These calculated values have been blurred a little, so none is exact

approximate hybrid DFT (HSE06) predicts that the La-Cu pair (La(Al)–Cuᵢ) in α-Al₂O₃ (remark: La_Al–Cu_i(+4) may not be converged) has an association energy (Fermi level at the valence band maximum, energy released on pairing) of -0.61 eV.

approximate hybrid DFT (HSE06) gives F hopping between interstitial positions in tetragonal O₂Zr (1- charge state) (remark: With this defect the whole of the smaller supercell can distort from the tetragonal structure, and fall in r2SCAN by 0.4 eV) a 3D migration barrier of 1.5 eV.

approximate hybrid DFT (HSE06) gives As on C's site next to interstitial C in C [Fd-3m] an association energy (As(C) (q = +1) + Cᵢ (q = -1) → (As(C)–Cᵢ) (q = 0), energy released on pairing) of 4.05 eV.

approximate hybrid DFT (HSE06) predicts that C on N's site next to C on N's site in wurtzite AlN [P63mc] has a (-2/-1) double acceptor level above the valence band of 3.25 eV.

approximate hybrid DFT (HSE06) gives W on Hf's site next to Y on Hf's site in monoclinic HfO2 [P21/c] an association energy (W(Hf) (q = +1) + Y(Hf) (q = -1) → (W(Hf)–Y(Hf)) (q = 0), energy released on pairing) of 0.43 eV.

approximate hybrid DFT (HSE06) predicts that Pt hopping between interstitial positions in α-quartz GeO₂ (neutral charge state) has a ΔE_m ([0 0 1] direction) of 1.22 eV.

approximate hybrid DFT (HSE06) gives the N-Zr pair (N(O)–Zr(La)) in hexagonal La₂O₃ [P-3m1, trigonal] a (0/+3) transition level above the valence band of 1.93 eV.

approximate hybrid DFT (HSE06) predicts that the C-vacancy pair (C(Si)–V(Si)) in zinc-blende Si₀.₅Ge₀.₅ (modeled as an ordered alloy) (remark: C_Si–v_Si(-2) can rearrange into a lower defect; C_Si–v_Si can rearrange into a lower defect; C_Si(0) can rearrange into a lower defect) has an association energy (Fermi level at the conduction band minimum, energy released on pairing) of 0.03 eV.

approximate hybrid DFT (HSE06) predicts that the C-Na pair (C(Si)–Naᵢ) in α-quartz O₂Si (remark: the host may rearrange around C_Si–Na_i(-1); C_Si–Na_i can rearrange into a lower defect) has a (-1/0) acceptor level above the valence band of 6.18 eV.

approximate DFT (r2SCAN) gives migration of the W(Ti)–V(Ti) pair in rutile O₂Ti (2- charge state) a ΔE_m ([0 0 1] direction) of 2.84 eV.

approximate hybrid DFT (HSE06) gives the Be-Ge pair (Be(Si)–Ge(Si)) in 4H-CSi a (-2/-1) double acceptor level above the valence band of 1.02 eV.

approximate DFT (r2SCAN) predicts that migration of the Zr(Ti)–V(Ti) pair in hcp Ti has a 3D migration barrier of 0.34 eV.

approximate hybrid DFT (HSE06) gives Ag on Si's site next to interstitial H in diamond cubic Si [Fd-3m] an association energy (Ag(Si) (q = 0) + Hᵢ (q = +1) → (Ag(Si)–Hᵢ) (q = +1), energy released on pairing) of 0.8 eV.

approximate hybrid DFT (HSE06) predicts that S on O's site next to Zn on Ga's site in beta-Ga2O3 [C2/m] (remark: S_O–Zn_Ga(+5) can rearrange into a lower defect; S_O–Zn_Ga(+5) has rearranged away from the named sites; S_O–Zn_Ga(+5) may not be converged; the host may rearrange around S_O–Zn_Ga(+5); S_O(+4) may not be converged; the host may rearrange around S_O(+4)) has an association energy (Fermi level at the host's own trapped hole's level, energy released on pairing) of 3.72 eV.

approximate hybrid DFT (HSE06) gives the N-Nb pair (N(S)–Nb(Mo)) in 2H-MoS₂ an association energy (N(S) (q = -1) + Nb(Mo) (q = -1) → (N(S)–Nb(Mo)) (q = -2), energy released on pairing) of -0.85 eV.

approximate hybrid DFT (HSE06) predicts that the Sn-F pair (Sn(Ga)–Fᵢ) in wurtzite GaN has a (0/+1) donor level above the valence band of 0.37 eV.

approximate hybrid DFT (HSE06) predicts that La on Hf's site next to Y on Hf's site in HfSiO4 [I41/amd] has an association energy (La(Hf) (q = 0) + Y(Hf) (q = -1) → (La(Hf)–Y(Hf)) (q = -1), energy released on pairing) of 0.01 eV.

approximate hybrid DFT (HSE06) gives F on O's site next to Mo on In's site in bixbyite In2O3 [Ia-3] an association energy (F(O) (q = +1) + Mo(In) (q = +2) → (F(O)–Mo(In)) (q = +3), energy released on pairing) of -0.69 eV.

approximate hybrid DFT (HSE06) gives Ta hopping between interstitial positions in zinc-blende AlAs (2+ charge state, unpaired electrons: 3) (remark: If the spin changes on the way, to 1 unpaired electrons, the barrier in r2SCAN could be as low as 2.27 eV; If the spin changes on the way, to 1 unpaired electrons, the barrier in HSE06 could be as low as 2.34 eV) a 3D migration barrier of 3.22 eV.

approximate hybrid DFT (HSE06) predicts that the C-Sc pair (C(O)–Sc(Hf)) in ordered Hf₀.₅Zr₀.₅O₂ [Pc, monoclinic] (modeled as an ordered alloy) has an association energy (C(O) (q = -2) + Sc(Hf) (q = -1) → (C(O)–Sc(Hf)) (q = -3), energy released on pairing) of -0.51 eV.

approximate hybrid DFT (HSE06) gives the Ag-P pair (Ag(Cd)–P(Te)) in cubic CdTe (remark: the host may rearrange around Ag_Cd–P_Te(0)) a (-1/0) acceptor level above the valence band of 0.32 eV.

approximate hybrid DFT (HSE06) gives Si on Ga's site next to Si on Ga's site in zinc-blende GaAs [F-43m] an association energy (Si(Ga) (q = +1) + Si(Ga) (q = +1) → (Si(Ga)–Si(Ga)) (q = +2), energy released on pairing) of -0.3 eV.

approximate DFT (r2SCAN) gives Sb hopping between interstitial positions in zinc-blende InP (1+ charge state) a 3D migration barrier of 1.18 eV.

approximate hybrid DFT (HSE06) gives the Ag-Na pair (Ag(Zn)–Na(Zn)) in zinc-blende SZn [F-43m, cubic] an association energy (neutral defects, energy released on pairing) of 1.16 eV.